Predictions of a model fitted to DFT for known or invented materials (not calculations)

We ran ML-DFT (r2SCAN) on Dy2MgGe2(110) [P4/mbm] and found that its mean in-plane tensile surface stress is 0.80 N/m. When Cr2Al5(0001) [P6_3/mmc] is calculated with ML-DFT (r2SCAN), the mean in-plane tensile surface stress is 0.67 N/m. We ran ML-DFT (r2SCAN) on Cu2MgSe2(0001) [R-3m] and found that its mean in-plane tensile surface stress is -0.11 N/m. We ran ML-DFT (r2SCAN) on SmTl(110) [Pm-3m] and found that its mean in-plane tensile surface stress is 1.54 N/m. We ran ML-r2SCAN+rVV10 on the (101) surface of InSbSe3 [P21/m] and found that its mean in-plane tensile surface stress is 0.17 N/m. When Bi3InSr2Se8(20-1) [C2/m] is calculated with ML-r2SCAN+rVV10, the mean in-plane tensile surface stress is 0.29 N/m. When Rb2Na4Mg2AgPd9(102) [P4/mmm] is calculated with ML-DFT (r2SCAN), the mean in-plane tensile surface stress is 0.57 N/m. We ran ML-r2SCAN+rVV10 on ScSbS3(001) [Pnma] and found that its mean in-plane tensile surface stress is 0.19 N/m. When Cu2GeO4(111) [Fd-3m] is calculated with ML-r2SCAN+U, the mean in-plane tensile surface stress is -0.96 N/m. We ran ML-r2SCAN+rVV10 on the (100) surface of Li3VTe4 [P-43m] and found that its mean in-plane tensile surface stress is 0.16 N/m. When Ba8Ti3V24Fe(021) [C2/m] is calculated with ML-DFT (r2SCAN), the mean in-plane tensile surface stress is 0.37 N/m. We ran ML-r2SCAN+rVV10 on Ba7SSe5(001) [Cmcm] and found that its mean in-plane tensile surface stress is -0.04 N/m.